# Approximate values from a learned model for real and hypothetical materials

When HfMoIr2 (space group Fm-3m, #225) is calculated with ML-r2SCAN meta-GGA, the quasi-static Q_LSPR (−ε1/ε2) at 633 nm is 0.09.

When MnCu2Au6 (space group C2/m) is calculated with ML-r2SCAN meta-GGA, the quasi-static Q_LSPR (−ε1/ε2) at 633 nm is 0.72.

When CaRh6B4 (space group P6/mmm, #191) is calculated with ML-r2SCAN meta-GGA, the quasi-static Q_LSPR (−ε1/ε2) at 633 nm is 0.11.

We ran ML-r2SCAN meta-GGA on La3MgAg2 (space group P4/mmm) and found that its quasi-static Q_LSPR (−ε1/ε2) at 633 nm is 0.34.

We ran ML-r2SCAN meta-GGA on HfTi5Zn6 (space group P4/mmm, #123) and found that its quasi-static Q_LSPR (−ε1/ε2) at 633 nm is 0.02.

When Cu4Au5In (space group P4/mmm, #123) is calculated with ML-r2SCAN meta-GGA, the quasi-static Q_LSPR (−ε1/ε2) at 633 nm is 1.77.

We ran ML-r2SCAN meta-GGA on BaAl5Cu2 (space group P-3m1) and found that its quasi-static Q_LSPR (−ε1/ε2) at 633 nm is 0.06.

We ran ML-r2SCAN meta-GGA on Pd7In (space group Fm-3m, #225) and found that its quasi-static Q_LSPR (−ε1/ε2) at 633 nm is 0.77.